Properties predicted by machine learning for real and hypothetical materials (not calculations):

We ran ML-r2SCAN+rVV10 on a film of KI (100) on Ni$_{3}$Si (110), fit 2 (remark: this method failed a lab check) and found that its ideal work of separation is 0.95 J/m2.
When the LaB$_{6}$–N-terminated diamond (001) interface is calculated with ML-r2SCAN, the interfacial energy per unit area (γ$_{int}$) is 2.52 J/m2.
We ran ML-r2SCAN on a-SiO$_{2}$/a-HfO$_{2}$ (oxide layer: 75% Ga + 25% Nb) (remark: a learned potential made the glass; this method failed a lab check; the HfO2 is largely crystalline) and found that its threshold voltage shift is 0.090 V.
When C$_{10}$H$_{8}$N$_{2}$OS$_{2}$ in P-1 (calculated at 300 K) is calculated with ML-r2SCAN, the isotopically pure lattice thermal conductivity is 1.61 W/(m K).